Estimates, from a fitted model

Table. ML-estimated coefficient of linear thermal expansion [10⁻⁶/K].
thallium phosphide | 7.9
Ga1.99K0.01SiO5 | 6.8
YbGeSn | 16.6
H5ReN4 (Pmmn, No. 59) | 27.5
Kr0.96Tb0.04 | 48.5
palladium(I) oxide | 9.6
Cd7CuPt2O12 | 10.3
Hf3GeC2 | 7.4
Cd0.98Mg0.02 | 30.4
PrSc5Cd2S11 | 9.1
Ta6In3N13 | 5.8
V0.92Ti0.08 | 8.8
Lu2Ge2S7 | 7.7
KNd(CrO4)2 | 14.5
PTm3O6 | 10.4
Ba2Te3P4O18 | 13.7